Estimates for ideal, clean interfaces

Q: What does ML-predicted r2SCAN+rVV10 give for the cubic Mo$_{3}$Ga(100)/cubic Pd(100) interface?
A: The interface separation energy is 4.9 J/m².